{"formula": "Ti alloyed with H (T = 600 K)", "xc": "ML-DFT (r2SCAN)", "free energy of grain boundary segregation [eV]": 0.0}
{"formula": "InGaSb (12.5% In)–In0.75Ga0.25As0.8125Sb0.1875 heterointerface on a (110) GaAs substrate", "xc": "ML-HSE06+SOC", "remark": "this method failed a lab check", "band offset VBM(first layer) − VBM(second layer) [eV]": 0.6}
{"formula": "orthorhombic CoB2", "sg": "Cmcm", "case": "(010)-oriented surface", "xc": "ML-DFT (r2SCAN)", "work function φ [eV]": 5.2}
{"formula": "hexagonal P", "sg": "P63/mmc", "case": "dilute-limit Si incorporation", "xc": "ML-r2SCAN+rVV10", "impurity solution energy relative to its pure element [eV]": 0.5}
{"formula": "LiCaMgSiN3", "sg": "C2/m", "xc": "ML-r2SCAN+rVV10", "remark": "without LO-TO splitting", "highest optical phonon frequency at Γ [cm⁻¹]": 924}
{"formula": "YAg3Ge7Rh2Au24", "sg": "I-4", "case": "(314) surface", "xc": "ML-RPBE", "energy of hydrogen adsorption with the revised Perdew–Burke–Ernzerhof (RPBE) functional [eV]": -0.1}
{"formula": "Mn6Ni16Al7", "sg": "Fm-3m", "case": "neutral Al vacancy, Al-rich", "xc": "ML-DFT (r2SCAN)", "E_f [eV]": 3.0}
{"formula": "monoclinic YTaO4", "sg": "P2/c", "case": "Ti replacing Ta (Ti_Ta)", "xc": "ML-DD-RSH-CAM", "remark": "further charges may be stable", "(0/+) CTL above the VBM [eV]": 1.5}
{"formula": "Na2Pb3GeN4", "sg": "R3m", "xc": "ML-r2SCAN+rVV10", "heat of formation [eV per atom]": 0.0}
{"formula": "Ca6Sb2AsN", "sg": "P-3m1", "xc": "ML-r2SCAN+rVV10", "bulk modulus B_0 [GPa]": 48}
{"formula": "H24Ir16OsRu3", "sg": "P-4m2", "xc": "ML-DFT (r2SCAN)", "heat of formation [eV per atom]": 0.1}
{"formula": "Cmcm Pd3Te2(010) on P-4m2 InGaSb2(100) [zincblende (110)]", "xc": "ML-r2SCAN+rVV10 with HSE06 band edges", "remark": "this method failed a lab check", "Φ_Bn [eV]": 0.0}
{"formula": "monoclinic La6ScZn2", "sg": "C2/m", "case": "(11-2)-oriented surface", "xc": "ML-DFT (r2SCAN)", "work function φ [eV]": 3.1}
{"formula": "cubic W31In", "sg": "Fm-3m", "case": "(331)-oriented surface", "xc": "an ML model of the study of adsorption in HSE06 (starting from r2SCAN's structures)", "CO adsorption energy (HSE06) [eV]": -2.3}
{"formula": "In0.8125Ga0.1875As0.8125Sb0.1875/Al0.875Ga0.125Sb on InP(110)", "xc": "ML-HSE06+SOC", "remark": "this method failed a lab check", "band offset VBM(first layer) − VBM(second layer) [eV]": -0.2}
{"formula": "cubic BaGaSnSb2Te3", "sg": "Fm-3m", "xc": "ML-r2SCAN+rVV10", "heat of formation [eV per atom]": -0.6}
{"formula": "1L SnSe/Ta2Se interface", "xc": "ML-r2SCAN+rVV10", "work per unit area to rigidly separate the interface [J m-2]": 0.4}
{"formula": "Sn3As4N2O18", "sg": "C2/m", "case": "(001) surface, from the bulk band edges", "xc": "ML-hybrid DFT (HSE06)", "VBM depth below vacuum [eV]": 9.3}
{"formula": "tetragonal PrCoB", "sg": "P4/nmm", "case": "(001)-oriented surface", "xc": "ML-r2SCAN+rVV10", "surface energy [J m-2]": 0.7}
{"formula": "HfSi–HfO2 interface", "xc": "ML-DFT (r2SCAN)", "remark": "a learned potential made the glass; this method failed a lab check", "gate electrode EWF [eV]": 3.6}
{"formula": "Pt3Sn(111) on MgO(110) (rock salt structure)", "xc": "ML-r2SCAN+rVV10 with HSE06 band edges", "Φ_Bn [eV]": 3.5}
{"formula": "tetragonal MnNiRhSn", "sg": "I-4m2", "case": "(110)-oriented surface", "xc": "an ML model of the study of adsorption in HSE06+D4 (starting from r2SCAN's structures)", "HSE06+D4 adsorption energy of hydrogen [eV]": -0.7}
{"formula": "monoclinic Ge2B4Pd9Rh3", "sg": "Pm", "case": "(011)-oriented surface", "xc": "ML-DFT (r2SCAN)", "work function φ [eV]": 4.7}
{"formula": "orthorhombic SrHgGeSe4", "sg": "Ama2", "xc": "ML-hybrid DFT (HSE06)", "predicted band gap E_g [eV]": 2.1}